tetragonal Nb4CaN5 in I4/mmm by ML-r2SCAN+rVV10, quasi-harmonic to first order -> αV/3 at room temperature (r2SCAN) 8.0 ppm/°C
hexagonal TlPt6KB2 in P6/mmm, (11-21)-oriented surface by ML-RPBE -> DFT (RPBE) adsorption energy for O* 0.13 eV
AgMgCl3 in R-3, (0001) surface by ML-r2SCAN+rVV10 -> VBM depth below vacuum 7.22 eV
interface of InGaAs (In fraction 0.625) with In0.25Al0.75As0.4375Sb0.5625, (001) orientation, at the in-plane lattice constant of InSb by ML-HSE06+SOC (remark: this method failed a lab check) -> valence band step from In0.25Al0.75As0.4375Sb0.5625 to In0.625Ga0.375As 0.12 eV
amorphous Si51Y40Zr9 oxide by ML-r2SCAN+rVV10 (remark: a learned potential made the glass) -> formation energy per atom (E_form) -3.40 eV/atom
rhombohedral Ba2TeBr2 in R-3m by ML-r2SCAN+rVV10 -> estimated band gap 3.05 eV
CaPd3Au2 in P6/mmm, (10-10) surface by ML-RPBE -> DFT (RPBE) adsorption energy for Cl* -1.79 eV
Zr2PtZn in Amm2, (102) surface by ML-r2SCAN -> surface energy 1.72 J m-2
CsYSn4S10 in Cmcm by ML-r2SCAN+rVV10 and HSE06 -> ε_inf 5.35
rhombohedral Ca4Ra4Si3Ge in R3, temp. 300 K by ML-r2SCAN -> kL (no isotope scattering) 1.12 W/(m·K)
a-Ti0.8Sc0.2O1.9 deposited on GaN by ML-r2SCAN with hybrid band edges (remark: a learned potential made the glass; this method failed a lab check) -> conduction band step from GaN to Ti0.8Sc0.2O1.9 0.74 eV
TiAl/6H-SiC (000-1) contact by ML-r2SCAN -> γ_int 0.66 J m-2
amorphous W27Te39Se34 by ML-r2SCAN+rVV10 (remark: a learned potential made the glass) -> Young's modulus (Y) 31.8 GPa
Ba4Pt4Se3S9 in Pnma by ML-r2SCAN (remark: without LO-TO splitting) -> highest-frequency Γ mode without LO–TO splitting 384 1/cm
rhombohedral As (0001) on a cubic LaMg3 (110) substrate by ML-r2SCAN+rVV10 (remark: this method failed a lab check) -> ideal work of separation 1.36 J m-2
interface of LaAl0.25Lu0.75O3 with YLuO3, (001) orientation, at the in-plane lattice constant of NdScO3 by an ML model of a dielectric-dependent hybrid+SOC (remark: this method failed a lab check) -> conduction band step from LaAl0.25Lu0.75O3 to YLuO3 -0.13 eV
rhombohedral BeCaS2 in R3m, (10-11)-oriented surface by ML-r2SCAN -> VBM depth below vacuum 5.31 eV
a-TiHfON (31.8 at.% Ti, 5.2 at.% Hf, 40.9 at.% O and 22 at.% N) by ML-r2SCAN+rVV10 (remark: a learned potential made the glass) -> formation energy per atom (E_form) -2.67 eV/atom
tetragonal Ca8Sr4Rb2Cs4Si3As6 in I4/mmm by ML-HSE06 -> estimated band gap 0.74 eV
tetragonal Zn in I4/mmm, La at infinite dilution by ML-r2SCAN -> enthalpy of solution from the pure element -0.24 eV
double perovskite MnCoY2O6 by ML-r2SCAN+U and HSE06 -> ε_inf 5.37
monoclinic Y2NO5 in P21/c by ML-HSE06 -> estimated band gap 3.55 eV
interface of CaSnO3 with Ba0.5Sr0.5Hf0.25Ti0.75O3, (001) orientation, at the in-plane lattice constant of AgNbO3 by an ML model of a dielectric-dependent hybrid+SOC (remark: this method failed a lab check) -> valence band step from Ba0.5Sr0.5Hf0.25Ti0.75O3 to CaSnO3 -0.91 eV
tetragonal Mn2Au (001) on tetragonal LaCuOSe (102) by ML-r2SCAN+rVV10 with HSE06 band edges (remark: this method failed a lab check) -> electron barrier height 1.44 eV
Ag (001) deposited on Ta2Si (101) by ML-r2SCAN+rVV10 (remark: this method failed a lab check) -> ideal work of separation 2.68 J m-2
orthorhombic Cu3Th2HfLu3S12 in Pmm2 by ML-r2SCAN+rVV10 -> ΔHf -1.80 eV/atom
amorphous Al64Si27B9 oxide by ML-r2SCAN (remark: a learned potential made the glass) -> dielectric constant κ (static) 6.58
interface of β-(In0.125Ga0.875)2O3 with β-AlGaO3, (001) orientation, at the in-plane lattice constant of β-Al0.5Ga1.5O3 by an ML model of a dielectric-dependent hybrid+SOC (remark: this method failed a lab check) -> conduction band step from β-In0.25Ga1.75O3 to β-AlGaO3 1.14 eV
orthorhombic InPd9La2 in Cmmm, (112)-oriented surface by ML-RPBE -> DFT (RPBE) adsorption energy for O* 0.13 eV
Bi-II, Ga at infinite dilution by ML-r2SCAN+rVV10 -> enthalpy of solution from the pure element 0.42 eV
tetragonal TiAlN2 (001) [rock salt (100)] on cubic GaP (100) by ML-r2SCAN+rVV10 with HSE06 band edges (remark: this method failed a lab check) -> electron barrier height 1.09 eV
interface of AlAsP (P fraction 0.5) with HgMgS (Hg fraction 0.0625), (110) orientation, at the in-plane lattice constant of ZnSe by ML-HSE06+SOC (remark: this method failed a lab check) -> valence band step from Hg0.0625Mg0.9375S to AlAs0.5P0.5 1.80 eV